ML-DFT (r2SCAN) predicts that orthorhombic Zr3Zn5 (Cmcm, No. 63) has a universal anisotropy index (5G_V/GR + KV/KR − 6) of 0.68.

ML-DFT (r2SCAN) gives Ca2PbGe3 (P6/mmm) a universal anisotropy index (5G_V/GR + KV/KR − 6) of 2.30.

ML-DFT (r2SCAN) gives ZnZrO3 (P21212) a universal anisotropy index (5G_V/GR + KV/KR − 6) of 0.261.

ML-DFT (r2SCAN) predicts that orthorhombic NbNiN (Pnma, No. 62) has a universal anisotropy index (5G_V/GR + KV/KR − 6) of 0.267.

ML-DFT (r2SCAN) predicts that La2RuIn10 (Pbam) has a universal anisotropy index (5G_V/GR + KV/KR − 6) of 0.094.

ML-r2SCAN+rVV10 gives triclinic As10H12CoNO7P (P-1, No. 2) a universal anisotropy index (5G_V/GR + KV/KR − 6) of 2.27.

ML-r2SCAN+U predicts that orthorhombic TiO(SO4) (Pnma, No. 62) has a universal anisotropy index (5G_V/GR + KV/KR − 6) of 1.23.

ML-DFT (r2SCAN) predicts that rhombohedral Li4Pb3O8 (R-3m, No. 166) has a universal anisotropy index (5G_V/GR + KV/KR − 6) of 1.85.

ML-DFT (r2SCAN) gives LaAg3In4 (P4/mmm) a universal anisotropy index (5G_V/GR + KV/KR − 6) of 0.89.

ML-DFT (r2SCAN) predicts that orthorhombic Ti6Zn5Rh (Immm, No. 71) has a universal anisotropy index (5G_V/GR + KV/KR − 6) of 3.2.

ML-DFT (r2SCAN) predicts that cubic La12Mg3AlCu3Ir4 (F-43m, No. 216) has a universal anisotropy index (5G_V/GR + KV/KR − 6) of 0.079.

ML-DFT (r2SCAN) predicts that CrGa2Se4 (C2/m) has a universal anisotropy index (5G_V/GR + KV/KR − 6) of 1.78.

ML-DFT (r2SCAN) gives monoclinic NiRh6Ga (C2/m, No. 12) a universal anisotropy index (5G_V/GR + KV/KR − 6) of 0.47.

ML-DFT (r2SCAN) gives tetragonal InHfGa2 (P4/mmm, No. 123) a universal anisotropy index (5G_V/GR + KV/KR − 6) of 0.30.

ML-r2SCAN+rVV10 gives S7H6AgF3As2O2 (P-1) a universal anisotropy index (5G_V/GR + KV/KR − 6) of 1.75.

ML-r2SCAN+U gives Ni3Cr(PO4)4 (Pm) a universal anisotropy index (5G_V/GR + KV/KR − 6) of 0.228.